Estimated by a model fitted to DFT

4H-silicon carbide in P6$_{3}$mc, No. 186, Al–N defect pair (Al$_{Si}$–N$_{i}$) | surrogate HSE06 hybrid DFT | binding energy E$_{b}$ (n-type limit, E$_{F}$ = E$_{c}$, energy cost of separating the pair) -0.31 eV
monoclinic hafnium oxide, C–Na defect pair (C$_{O}$–Na$_{i}$) | estimated HSE06 hybrid DFT | binding energy E$_{b}$ (neutral pair from neutral constituents, energy cost of separating the pair) 3.25 eV
silicon-I, Ag–Ni defect pair (Ag$_{Si}$–Ni$_{i}$) | estimated HSE06 hybrid DFT | binding energy E$_{b}$ (E$_{F}$ = E$_{v}$ + E$_{g}$/2, energy cost of separating the pair) 0.8 eV
alpha-alumina in R$\bar{3}$c, No. 167, C–Re defect pair (C$_{Al}$–Re$_{Al}$) | estimated HSE06 hybrid DFT | binding energy E$_{b}$ ((C$_{Al}$-Re$_{Al}$)[5+] from C$_{Al}$[+] + Re$_{Al}$[4+], energy cost of separating the pair) -0.29 eV
wurtzite AlN in P63mc, Si on Al's site next to Ta on Al's site | ML-estimated HSE06 hybrid DFT (remark: shallow levels aren't counted) | (-/0) charge transition level above the VBM 4.93 eV
rutile tin dioxide, C–Zn defect pair (C$_{O}$–Zn$_{Sn}$) | ML-predicted HSE06 hybrid DFT | binding energy E$_{b}$ ((C$_{O}$-Zn$_{Sn}$)[5+] from C$_{O}$[6+] + Zn$_{Sn}$[-], energy cost of separating the pair) 4.7 eV
h-boron nitride, C–Lu defect pair (C$_{B}$–Lu$_{B}$) | ML-predicted HSE06 hybrid DFT | binding energy E$_{b}$ ((C$_{B}$-Lu$_{B}$)[2-] from C$_{B}$[-] + Lu$_{B}$[-], energy cost of separating the pair) 1.17 eV
wurtzite GaN in P63mc, B on Ga's site next to Ta on Ga's site | surrogate HSE06 hybrid DFT (remark: shallow levels aren't counted) | (+/2+) charge transition level below the CBM 0.69 eV
bixbyite indium oxide, interstitial W (W$_{i}$) diffusion, 2+ charge state | ML-estimated r2SCAN meta-GGA | migration barrier 1.7 eV
low quartz (silica), Cr–Li defect pair (Cr$_{i}$–Li$_{i}$) | surrogate HSE06 hybrid DFT | binding energy E$_{b}$ (n-type limit, E$_{F}$ = E$_{c}$, energy cost of separating the pair) 0.65 eV
monoclinic zirconia, Sr–Cl defect pair (Sr$_{Zr}$–Cl$_{i}$) | surrogate HSE06 hybrid DFT | binding energy E$_{b}$ (neutral pair from neutral constituents, energy cost of separating the pair) 2.05 eV
sinoite (disilicon dinitride oxide), Ga–Si defect pair (Ga$_{Si}$–Si$_{i}$) | estimated HSE06 hybrid DFT | binding energy E$_{b}$ ((Ga$_{Si}$-Si$_{i}$)[-] from Ga$_{Si}$[-] + Si$_{i}$[0], energy cost of separating the pair) 0.45 eV
wurtzite beryllium oxide, Lu–Na defect pair (Lu$_{Be}$–Na$_{Be}$) | ML-estimated HSE06 hybrid DFT | binding energy E$_{b}$ ((Lu$_{Be}$-Na$_{Be}$)[2+] from Lu$_{Be}$[+] + Na$_{Be}$[+], energy cost of separating the pair) 0.33 eV